Surrogate-model predictions

Formula  Method  Remark  Work of interfacial separation [J/m2]
Fm-3m PtIn2 (111) on top of P4/mbm Hf3Ge2 (111)  surrogate r²SCAN+rVV10  -  2.51
Fm-3m CaTe (100) on top of F-43m InAs (110)  surrogate r²SCAN+rVV10  -  0.28
P4/mmm MnIr (110) on top of Pnma Ni2Si (101)  surrogate r²SCAN+rVV10  -  4.32
P63/mmc SrCuAs(10-10) on I-4m2 KGa3(112)  surrogate r²SCAN+rVV10  -  1.2
Pm-3m CoGa(110) on Pbcm CaNb2O4(100)  surrogate r²SCAN+rVV10  this method failed a lab check: work of separation  1.74
I4/mmm Ba2SnO4(001) on Pm-3m RbAu(110)  surrogate r²SCAN+rVV10  -  0.43
Fm-3m GeTe(111) on R-3m Bi2Te3(0001)  surrogate r²SCAN+rVV10  -  0.42
Pnma PtGe(001) on Cmcm YGe3(021)  surrogate r²SCAN+rVV10  -  1.9